# Neural-network predictions for real and hypothetical materials

Calculations on CaNb$_2$HgO$_7$(010) surface (Pnn2, no. 34) with ML-r2SCAN yield an ionization potential (IP) of 7.00 eV.
Calculations on Si$_{26}$H$_{24}$Se$_3$S (P2$_1$2$_1$2, no. 18) with ML-r²SCAN+rVV10 yield a CBM effective mass of 1.20 m_0.